Machine-learning estimates, not calculations

bcc W(110)/MoN(10-10) junction by ML-r2SCAN+rVV10 → work of separation 4.77 J/m²
P63/mmc Lu(10-10) on Fm-3m CoSi2(110) by ML-r2SCAN+rVV10 → work of separation 3.68 J/m²
Pnma Ni2Si(100) on I4/mcm W5Si3(110) by ML-r2SCAN+rVV10 → work of separation 4.7 J/m²
Nb2C(100)/LaCd(110) junction by ML-r2SCAN+rVV10 → work of separation 2.51 J/m²
Fm-3m Xe(111) on P-3m1 Ge2Sb2Te5(0001) by ML-r2SCAN+rVV10 → work of separation 0.2 J/m²
hexagonal NbN(10-11)/SiO2(101) (P4_12_12) junction by ML-r2SCAN+rVV10 (remark: this method failed a lab check: work of separation) → work of separation 2.67 J/m²
Ir(111) in contact with ζ-Fe2N-type Mo2C(111) by ML-r2SCAN+rVV10 (remark: this method has passed no lab check, and failed one on pairs that react) → work of separation 4.17 J/m²
P4/mmm Sr2Nb5O9(001) on P42/mnm TiO2(100) by ML-r2SCAN+rVV10 (remark: this method failed a lab check: work of separation) → work of separation 1.68 J/m²
SrSnO3(101)/ZnIn2Se4(100) junction by ML-r2SCAN+rVV10 → work of separation 0.39 J/m²
Pm-3n Nb3Au(100) on I41md TaAs(103) by ML-r2SCAN+rVV10 → work of separation 2.95 J/m²
NbAu2(10-11)/LaSeF(10-10) junction by ML-r2SCAN+rVV10 (remark: this method failed a lab check: work of separation) → work of separation 0.96 J/m²
Zr5Si3(0001)/Pd3Te2(110) junction by ML-r2SCAN+rVV10 → work of separation 3.76 J/m²